compound	symmetry	method	longitudinal sound speed [km/s]
Ba6La4Gd2Co12S33	R-3m	ML-r2SCAN+U	4.91
AgHf$_2$S$_4$	Fd-3m	ML-DFT-r2SCAN	4.20
Zr2Ag2Al3	C2/m	ML-DFT-r2SCAN	5.67
AsSi$_2$Zr$_5$	I4/mcm	ML-DFT-r2SCAN	6.17
Ge$_2$Ru$_2$Sr	I4/mmm	ML-DFT-r2SCAN	4.73
Ba2GdTaO6	C2/m	ML-DFT-r2SCAN	5.42
AlCoIrMg	F-43m	ML-DFT-r2SCAN	5.45
NdNi2Sb2	I4/mmm	ML-DFT-r2SCAN	4.29
AlCu$_2$Ni	Fm-3m	ML-DFT-r2SCAN	5.61
YIn2B2	C2/c	ML-DFT-r2SCAN	4.59
Al$_7$Pb$_2$	P-31m	ML-DFT-r2SCAN	4.16
Ni21InS20	Pm-3m	ML-DFT-r2SCAN	5.72
Au$_4$Ca$_2$SnZn$_3$	P-4m2	ML-DFT-r2SCAN	3.23
Pt$_3$Sb$_4$Sn$_2$	Pm	ML-DFT-r2SCAN	4.03
EuKO$_2$	P6$_3$/mmc	ML-DFT-r2SCAN	4.97
CoFe$_9$Zn$_2$	I4/mmm	ML-DFT-r2SCAN	5.39
C$_5$H$_5$ICuN$_3$O$_2$	P2$_1$/c	ML-r2SCAN+rVV10	3.09
LaZn4Pd15	P-62c	ML-DFT-r2SCAN	4.35
C$_7$H$_8$TiN$_4$O$_3$	P-1	ML-r2SCAN+rVV10	4.03
Ga$_2$ORuS$_2$	P1	ML-r2SCAN+rVV10	5.03
OSY$_3$	Pm-3m	ML-r2SCAN+rVV10	5.49
BaPdTe	I4$_1$md	ML-r2SCAN+rVV10	3.64
AuCu$_2$Mg$_3$Sn$_3$	P-62m	ML-DFT-r2SCAN	3.88
Sr3La3In2W4O18	Cm	ML-DFT-r2SCAN	5.36